Estimated by a model fitted to DFT

I-42d CuAlSe2(110) on Fm-3m PbTe(110) by estimated r2SCAN+rVV10 -> work of separation 0.5 J m-2
P63mc CuI(10-10) on Cmc21 Ag2GeS3(100) by estimated r2SCAN+rVV10 -> work of separation 0.3 J m-2
Ti3AlN(110)/InS(010) stack by estimated r2SCAN+rVV10 (remark: this method failed a lab check: work of separation) -> work of separation 3.3 J m-2
V(100)/HfSe2(0001) stack by estimated r2SCAN+rVV10 (remark: this method failed a lab check: work of separation) -> work of separation 1.4 J m-2
rhombohedral MoS2(0001)/KAlF4(001) stack by estimated r2SCAN+rVV10 -> work of separation 0.1 J m-2
Zr2Se(100)/Nb3Sn(110) stack by estimated r2SCAN+rVV10 -> work of separation 2.7 J m-2
YScO3(110)/Ca3Ti2O7(110) stack by estimated r2SCAN+rVV10 -> work of separation 2.2 J m-2
TiIr3(110)/MgGeP2(100) stack by estimated r2SCAN+rVV10 (remark: this method failed a lab check: work of separation) -> work of separation 3.5 J m-2
LaPd3(100)/rhombohedral BaTiO3(11-20) stack by estimated r2SCAN+rVV10 (remark: this method failed a lab check: work of separation) -> work of separation 1.3 J m-2
HfO2(001) (Pbca)/Y2Ge2O7(001) stack by estimated r2SCAN+rVV10 -> work of separation 2.4 J m-2
Ce(111) on top of FeB-type TiB(210) by estimated r2SCAN+rVV10 (remark: this method has passed no lab check, and failed one on pairs that react) -> work of separation 3 J m-2
P42/mnm GeO2(110) on R3m RbIO3(11-20) by estimated r2SCAN+rVV10 -> work of separation 1.3 J m-2
V(110) on top of pseudobrookite-type Ta3N5(011) by estimated r2SCAN+rVV10 (remark: this method failed its lab check) -> work of separation 3.6 J m-2
Cu(110)/Li(111) stack by estimated r2SCAN+rVV10 -> work of separation 2.3 J m-2
NbPd3(112)/MgB7(011) stack by estimated r2SCAN+rVV10 (remark: this method failed a lab check: work of separation) -> work of separation 3.6 J m-2
CaSO4(100)/CrI3(0001) stack by estimated r2SCAN+rVV10 -> work of separation 0.2 J m-2